Machine-learning estimates, not calculations

At the ML-estimated HSE06 level, Cu on Si's site next to In on C's site in 4H-SiC (P63mc) (remark: shallow levels aren't counted) shows a (0/+1) donor level above the valence band of 0.47 eV.